| Compound | Space group | System | Functional | Remark | Result |
|---|---|---|---|---|---|
| Sr4Mo2O9 | C2/c | - | ML-r2SCAN+U and HSE06 | - | static dielectric constant ε0 23.4 |
| SiC(111)B [F-43m]/trigonal HfS2(0001) | - | - | ML-r2SCAN+rVV10 | this method failed a lab check | separation work 0.64 J m-2 |
| K6Ba3Ti2PtO12 | #1 | - | ML-r2SCAN+rVV10 | - | electron effective mass 10.6 m_0 |
| a-Ni0.65As0.26Zn0.09 | - | - | ML-r2SCAN+rVV10 | a learned potential made the glass | formation energy E_f -0.19 eV atom⁻¹ |
| Y2AlP3 | #31 | - | ML-r2SCAN+rVV10 | - | estimated bandgap 0.00 eV |
| Mg2Y/ZnS(110) | - | - | ML-DFT (r2SCAN) | - | interfacial energy -1.83 J m-2 |
| K4TlVMo2O12 | #2 | - | ML-DFT (r2SCAN) | without LO-TO splitting | ω_max(Γ) 954 cm-1 |
| Rh(111) coating on β-gallia-structured Ga2O3(100) | - | - | ML-r2SCAN+rVV10 with HSE06 band edges | - | Schottky barrier to the conduction band 0.79 eV |
| ZnAlSnVN4 | #82 | - | ML-DFT (r2SCAN) | - | rigidity modulus 62 GPa |
| Cs2Bi2ZnSe5 | #62 | - | ML-r2SCAN+rVV10 | - | electron effective mass 0.39 m_0 |
| AgAsSe3 | #61 | - | ML-r2SCAN+rVV10 | - | B0 22.8 GPa |
| CaMo16Se44 | #148 | neutral Se vacancy defect (Vac_Se), Se-rich chemical potentials | ML-DFT (r2SCAN) | - | energy of formation 1.38 eV |
| MnZr2O6 | C2/c | - | ML-r2SCAN+U and HSE06 | - | ε∞ 5.53 |
| La3Sn7 on GaN(10-10) | - | - | ML-r2SCAN with HSE06 band edges | this method failed a lab check | Schottky barrier to the conduction band 0.97 eV |
| α-Pb2BiVO6 | - | (110)-oriented surface, from the bulk band edges | ML-hybrid DFT (HSE06) | - | ionization energy 5.75 eV |
| Zr3Rh9Sn3Ir2 | #189 | - | ML-DFT (r2SCAN) | - | free-carrier plasma frequency 2.63 eV |